{"compound": "triclinic C10H10N6", "space_group": "P-1", "method": "ML-r2SCAN and r2SCAN+rVV10", "total (electronic + ionic) dielectric constant": 3.8}
{"compound": "triclinic C13H11Cl2NO3S2", "space_group": "P-1", "method": "ML-r2SCAN+rVV10", "electron effective mass [m0]": 8}